A machine-learned model estimated all of the following values to approximate the stated functional; they are not calculations or measurements. Some random noise has been added.

Turning to an interface holding B at 10.2 atoms per nm² between Sb(0001) and ζ-Fe2N-type W2C(111) (remark: this method has passed no lab check, and failed one on pairs that react), the ML-estimated r2SCAN+rVV10 work of separation (relaxed separated slabs minus the joined interface, per unit area, with the impurity on its preferred side) amounts to 1.2 J/m2.
What does ML-estimated r2SCAN give for the impurity-modified work of separation of a layer of Zr(0001) on a substrate of Sc2O3(110) (bixbyite structure) with N at 5.1 atoms per nm² sandwiched between them (remark: not checked against measurements)? about 2.1 J/m².
[ML-estimated r2SCAN] The work of separation after relaxation for an overlayer of Pt(001) on rutile-type IrO2(110) with 9.0 atoms of Si per square nanometre at the buried interface (remark: not checked against measurements) is 3.3 J/m².
Within the ML-estimated r2SCAN approximation, the relaxed separation work for an interface holding Al at 6.1 atoms per nm² between Ru(0001) and SiO2(101) (α-cristobalite structure) (remark: not checked against measurements) takes the value about 0.11 J/m².
ML-estimated r2SCAN+rVV10 puts the relaxed adhesion energy (work per area to split the interface, minimized over which surface keeps the impurity) for Cu(001) bonded to CaF2(111) (fluorite structure) with Mg at 13.1 atoms per nm² in between (remark: this method failed a lab check: a work of adhesion's change between two substrates) at about 0.52 J/m².
The ML-estimated r2SCAN+rVV10 relaxed interfacial work of separation for K(110) on B-ended Ta2B(001) (CuAl2 structure) with 4.5e14 atoms/cm² of Cr where the two meet (remark: this method has passed no lab check, and failed one on pairs that react) is 1.1 J/m2.
[ML-estimated r2SCAN+rVV10] The interfacial work of separation (both surfaces relaxed, impurity retained by the one that binds it more strongly) for the Ir(001)/YVO4(100) (zircon structure) boundary decorated with 1.1e15 S atoms per square centimetre (remark: this method failed a lab check: a work of adhesion's change between two substrates) is about 0.54 J/m².
Using ML-estimated r2SCAN, we find that the film-substrate work of separation (including relaxation, with the impurity remaining on the surface where it is more stable) for the W(110)/ThO2(111) (fluorite structure) stack with Mg at a coverage of 1/2 ML between the layers (remark: not checked against measurements) is 0.9 J/m².
